# Approximate values from a learned model for materials that may not exist (not first-principles results)

ML-r²SCAN predicts that Tl2K5GaAs2 in Cm, #8 has an estimated band-gap energy of 0.3 eV.
ML-r²SCAN predicts that Be2SiON2 in Pmc21, #26 has an estimated band-gap energy of 6.1 eV.
ML-HSE06+SOC predicts that In0.3125Ga0.6875As/In0.9375Ga0.0625P, strained to In0.5625Ga0.4375P (110) (remark: this method failed a lab check) has a valence band lineup (In0.3125Ga0.6875As measured from In0.9375Ga0.0625P) of 0.4 eV.
ML-r2SCAN+rVV10 predicts that BL AgAlP2Se6 (remark: this method failed a lab check) has a separation energy per unit area of 0.26 J m-2.